Approximate values: calculated results with some random noise added.

Density functional theory with approximate DFT-r2SCAN puts the (0/−2) thermodynamic transition level above the valence band edge for a hydrogen–beryllium defect pair (H_i–Be_B) in cubic boron nitride at about 4.2 eV.
Applied to Sb in place of As at the interface of In0.5Al0.5As on In0.5Ga0.5As(001) (0.72×10¹⁴ per cm²), approximate DFT-r2SCAN gives the band offset shift (In0.5Al0.5As − In0.5Ga0.5As) as about 0.01 eV.
Note on interstitial phosphorus diffusion in zinc-blende boron nitride (q=+1) (remark: At the highest saddle the closed shell isn't the lowest electronic state): 3D migration barrier with approximate DFT-HSE06 is 4.08 eV.
Method: approximate r²SCAN+rVV10; property: work of separation per unit area; structure: SiO2(001) (P41212) with a monoclinic TaON(100) overlayer; value: about 2.94 J/m^2.
Using approximate DFT-r2SCAN, we find that the most negative segregation energy for Rh in Ti at 800 K is -0.3 eV.
The table lists the approximate DFT-HSE06 complex binding energy (neutral pair from neutral constituents, positive = bound) for an indium–germanium defect pair (In_Si–Ge_Si) in diamond cubic silicon (Fd-3m, #227) (remark: Ge_Si–In_Si(0) may not be converged) as -0.1 eV.
Approximate DFT-HSE06 predicts the peak energy of the highest guest-atom jump for Fe migration by the vacancy mechanism in AlAs (F-43m, zinc-blende, on Al's site, paired with a vacancy of Al, charge -3, unpaired electrons: 5) to be 0.84 eV.
For a vacancy–carbon defect pair (V_N–C_B) in c-boron nitride (remark: C_B–v_N can rearrange into a lower defect; at or just beyond a band edge in HSE06), approximate PBE0 gives the (+3/+2) thermodynamic transition level below the conduction band edge as about 6.37 eV.
